ML-DFT-r2SCAN gives tetragonal CoFe3S4 (I-4m2, tetragonal) an estimated band-gap energy of 0.32 eV.
ML-DFT-r2SCAN predicts that rhombohedral As2AuCrO6 (R3m, rhombohedral) has an effective mass of a hole (m*h) of 5.3 m_0.
ML-DFT-r2SCAN gives orthorhombic As2C3Ta2 (Pmc21, orthorhombic) an estimated band-gap energy of 0.00 eV.
ML-DFT-r2SCAN predicts that monoclinic ordered CuIn0.5Al0.5SeTe (C2, monoclinic) has an estimated band-gap energy of 0.69 eV.